Calculated results with some random noise added

Within approximate HSE06 hybrid DFT, Ca on Hf's site next to Ca on Hf's site in monoclinic HfO2 (P21/c) (remark: the host may rearrange around Ca_Hf–Ca_Hf(0); the host may rearrange around Ca_Hf(0)) is found to have a binding energy E_b (positive means attraction) for neutral pair from neutral constituents of 0.27 eV.

Fe on Ga's site next to interstitial F in wurtzite GaN (P63mc) was studied in approximate HSE06 hybrid DFT (remark: Fe_Ga–F_i can rearrange into a lower defect; F_i can rearrange into a lower defect), where its binding energy E_b (positive means attraction) for Fe_{Ga}^× + F_{i}^× → (Fe_{Ga}–F_{i})^× equals 0.2 eV.

Within approximate HSE06 hybrid DFT, Ti on Zr's site next to a vacancy of O in monoclinic ZrO2 (P21/c) is found to have a binding energy E_b (positive means attraction) for Ti_{Zr}^• + V_{O}^•• → (Ti_{Zr}–V_{O})^••• of 0.12 eV.

Chlorine at the carbon position paired with the carbon self-interstitial (Cl_{C}–C_{i}) in 4H-SiC was studied in approximate HSE06 hybrid DFT (remark: Cl_C–C_i(-1) has rearranged away from the named sites), where its binding energy E_b (positive means attraction) for Cl_{C}^× + C_{i}′ → (Cl_{C}–C_{i})′ equals 3.4 eV.

Carbon at the nitrogen position paired with hydrogen at an interstitial site (C_{N}–H_{i}) in h-BN (P6_3/mmc, #194) was studied in approximate HSE06 hybrid DFT (remark: C_N–H_i(-2) is lower with its parts further apart), where its binding energy E_b (positive means attraction) for C_{N}′ + H_{i}′ → (C_{N}–H_{i})′′ equals -0.68 eV.

Tellurium at the phosphorus position paired with zinc at the gallium position (Te_{P}–Zn_{Ga}) in 3C-GaP was studied in approximate HSE06 hybrid DFT, where its binding energy E_b (positive means attraction) for Te_{P}^• + Zn_{Ga}′ → (Te_{P}–Zn_{Ga})^× equals 0.95 eV.

Within approximate HSE06 hybrid DFT, magnesium at the gallium position paired with magnesium at the gallium position (Mg_{Ga}–Mg_{Ga}) in zinc-blende GaAs (F-43m, #216) is found to have a binding energy E_b (positive means attraction) for E_F at the VBM of 0.01 eV.

F on O's site next to interstitial H in wurtzite ZnO (P63mc) was studied in approximate HSE06 hybrid DFT (remark: F_O–H_i(+2) is lower with its parts further apart), where its binding energy E_b (positive means attraction) for F_{O}^• + H_{i}^• → (F_{O}–H_{i})^•• equals -0.6 eV.

Within approximate HSE06 hybrid DFT, lanthanum at the zirconium position paired with yttrium at the zirconium position (La_{Zr}–Y_{Zr}) in ZrSiO4 (I4_1/amd, #141) is found to have a binding energy E_b (positive means attraction) for La_{Zr}′ + Y_{Zr}′ → (La_{Zr}–Y_{Zr})′′ of -0.36 eV.

Within approximate HSE06 hybrid DFT, hafnium at the gallium position paired with nitrogen at the oxygen position (Hf_{Ga}–N_{O}) in β-Ga2O3 is found to have a binding energy E_b (positive means attraction) for Hf_{Ga}^• + N_{O}′ → (Hf_{Ga}–N_{O})^× of 0.41 eV.

Within approximate HSE06 hybrid DFT, titanium at the hafnium position paired with an oxygen vacancy (Ti_{Hf}–V_{O}) in hafnon (HfSiO4) is found to have a binding energy E_b (positive means attraction) for neutral pair from neutral constituents of 0.09 eV.

A substitutional aluminum impurity paired with sodium at an interstitial site (Al_{Si}–Na_{i}) in diamond cubic Si (Fd-3m, #227) was studied in approximate HSE06 hybrid DFT, where its binding energy E_b (positive means attraction) for Al_{Si}′ + Na_{i}^• → (Al_{Si}–Na_{i})^× equals 0.92 eV.